Estimated by a model fitted to DFT

Q: What does surrogate r2SCAN+rVV10 give for tetragonal CdSnAs2(110) with a tetragonal Mo5Si3(110) overlayer (remark: this method failed a lab check: work of separation)?
A: The work of separation per unit area is 2.51 J/m2.

Q: What does surrogate r2SCAN+rVV10 give for orthorhombic Nb2C(201) with a hexagonal La(0001) overlayer?
A: The work of separation per unit area is 3.19 J/m2.

Task: estimate the surrogate r2SCAN+rVV10 result for Pm-3m ZrIr3(110) on P4/mmm CuAu(001).
Answer: work of separation per unit area 4.64 J/m2

Q: What does surrogate r2SCAN+rVV10 give for Fm-3m HfB12(110) on Fm-3m Cu(100)?
A: The work of separation per unit area is 3.84 J/m2.